Machine-learning estimates, not calculations

Crystal, Case, Functional, Binding energy (Fermi level at the conduction band's bottom) [eV]
rutile GeO2, B substituting for Ge next to a F atom at an interstitial site, ML-predicted HSE06, -0.13